FeSbTe (space group R-3c), (12-32) facet; ML-r²SCAN+rVV10; ionization energy 4.79 eV
Ba8PN2 (space group C2/m), (20-1) facet; ML-r2SCAN meta-GGA; workfunction 2.52 eV
amorphous Te41Ge35Al24 oxide; ML-r2SCAN meta-GGA (remark: a learned potential made the glass); ε(0) 10.9
AuLa on amorphous HfSiO4; ML-r2SCAN meta-GGA (remark: a learned potential made the glass); W_sep (unrelaxed) 2.05 J/m²